Machine-learning estimates for possibly hypothetical materials:

ML-r2SCAN meta-GGA run on Al48SnGe11O96 (C2/m) finished: hole mass = 6.9 m_e
ML-r2SCAN meta-GGA run on crystalline WHfC2 in contact with amorphous ZrO2, with 2 interfacial O atoms per nm² (remark: a learned potential made the glass) finished: unrelaxed work of separation = 3.94 J/m²
ML-r2SCAN meta-GGA run on H6SiC3ONF5 (Pnma) finished: electronic permittivity = 2.04
ML-r2SCAN meta-GGA run on Zr3Sc7CuO18 (P-3) finished: predicted band gap = 1.24 eV
ML-r2SCAN meta-GGA run on Cr3Fe8Co9Ni5 (R3m) finished: plasma frequency = 3.33 eV
ML-HSE06 + SOC run on interface of Cd0.375Hg0.625Te with Mg0.375Cd0.625Te grown on CdSe0.5625Te0.4375(110) (remark: this method failed a lab check) finished: hole barrier from the first layer into the second = 0.61 eV
ML-r2SCAN meta-GGA run on W3Ir in contact with amorphous Al2O3, with 7 interfacial O atoms per nm² (remark: a learned potential made the glass) finished: unrelaxed work of separation = 1.73 J/m²
an ML model of a dielectric-dependent hybrid + SOC run on interface of BaSnO3 with CaTi0.5Hf0.5O3 grown on SrTiO3(001) (remark: this method failed a lab check) finished: electron barrier from the first layer into the second = 1.68 eV